Values estimated by a neural network for known or invented materials

ML-r2SCAN gives ScCr(BO₃)₂ in R3̄, No. 148 a cohesive energy of 6.58 eV/atom.
ML-r2SCAN+rVV10 gives CuAsSe2 in Pnma a cohesive energy of 3.28 eV/atom.
ML-r2SCAN gives LiGa₂PN₄ in I4̄, No. 82 a cohesive energy of 4.51 eV/atom.
ML-r2SCAN gives CaGaIn₆ in P4/mmm, No. 123 a cohesive energy of 2.56 eV/atom.
ML-r2SCAN+rVV10 predicts that Mn₄ZnI₃ in P2/c, No. 13 has a cohesive energy of 2.80 eV/atom.
ML-r2SCAN+rVV10 predicts that RaSn(FeO₃)₂ in Pmn2₁, No. 31 has a cohesive energy of 5.23 eV/atom.
ML-r2SCAN gives UCuNi in P6₃/mmc, No. 194 a cohesive energy of 4.79 eV/atom.
ML-r2SCAN predicts that GdVB₄ in Pbam, No. 55 has a cohesive energy of 6.30 eV/atom.
ML-r2SCAN gives LuNpO₃ in C2, No. 5 a cohesive energy of 7.10 eV/atom.
ML-r2SCAN+rVV10 predicts that Ba(TaF₆)₂ in P1̄, No. 2 has a cohesive energy of 5.68 eV/atom.
ML-r2SCAN gives Y₄Ag in I4/m, No. 87 a cohesive energy of 3.93 eV/atom.
ML-r2SCAN+rVV10 predicts that MgIrSe6 in R-3 has a cohesive energy of 3.52 eV/atom.